Estimated by a model fitted to DFT

| formula | functional | remark | result |
|---|---|---|---|
| Fm-3m Ca(111) on Pnma HfSi(210) | surrogate r²SCAN+rVV10 | - | work of separation (WoS) 1.65 J/m^2 |
| tetragonal YSi2(001) deposited on rhombohedral PdCoO2(01-15) | surrogate r²SCAN+rVV10 | - | work of separation (WoS) 3.45 J/m^2 |
| orthorhombic FeB(001) deposited on 3C-Ag(111) | surrogate r²SCAN+rVV10 | - | work of separation (WoS) 2.29 J/m^2 |
| Ce(001) on N-ended TaN(10−12) (tungsten carbide structure) | surrogate r²SCAN+rVV10 | this method has passed no lab check, and failed one on pairs that react | interfacial cleavage energy 3.89 J/m^2 |